# Predictions of a model fitted to DFT for possibly hypothetical materials (not simulated directly)

ML-DFT-r2SCAN run on Hf3Rh2Ag [P4/mmm] finished: smallest principal plasma frequency = 3.0 eV
ML-DFT-r2SCAN run on Ir3 Ni8 Pt3 Sn4 V6 [Pm] finished: smallest principal plasma frequency = 1.4 eV
ML-DFT-r2SCAN run on Ga2 Mg1 Zn5 [Immm] finished: smallest principal plasma frequency = 6.1 eV
ML-DFT-r2SCAN run on W3MoRu2 [Cmmm] finished: smallest principal plasma frequency = 4.0 eV